Estimates, from a fitted model

# ML-estimated Debye temperature [K]; ML-estimated incompressibility [GPa]; ML-estimated thermal conductivity λ [W/m·K]; ML-estimated mean atomic volume [Å³]; ML-estimated formation enthalpy [eV/atom]
Li0.88Nb3O0.78N3.22 | 463 228 17.4 10.70 -1.45
Cu0.12Te2Pd0.88 | 210 63 15.7 24.0 -0.29
TaCo3B2 | 587 303 32.3 9.76 -0.45
Bi1.8Tl0.2Rh3.5S2 | 212 111 2.75 18.55 -0.39
BaFeAsO0.88F0.12 | 279 65 3.04 20.2 -1.69
Ca2Cu0.94Zn0.06O3 | 520 122 3.53 12.57 -2.48
AlPt2N (Fm-3m) | 271 243 21.5 12.54 -0.60
CeGe2B3 (P6/mmm) | 476 139 13.7 13.64 -0.53
V0.91Nb0.09 | 359 168 18.3 14.23 -0.06
I17Se15 (Pm-3m) | 118 10.4 0.92 35.8 0.03
Cs3HO2 | 125 17.7 0.95 25.8 -1.37
Yb2Ga9Pd15 (Cmce) | 260 142 19.7 15.41 -0.73
V7Fe3B8 | 827 260 30.0 9.33 -0.69
Pr2.5Nd0.5SnN0.9O0.05 | 246 77 9.6 24.9 -1.14
Ce3Bi4Co3 | 212 73 1.73 23.8 -0.59
Ni2.97Pd0.03Pb2S2 | 204 68 3.24 17.62 -0.35
BaAg2ZrSe4 | 164 36.3 0.499 26.8 -1.19
ErZrAu | 212 99 11.6 22.6 -0.61
CoHg | 199 107 19.9 15.84 0.19
AgErS2 | 223 65 1.10 22.2 -1.52
YZnAu (P6_3mc) | 228 89 18.8 20.5 -0.71
FeBi3 | 136 51 4.86 26.1 0.10
TaSiS2 | 335 99 16.5 17.36 -0.93
TaGeRu | 278 220 5.0 15.17 -0.46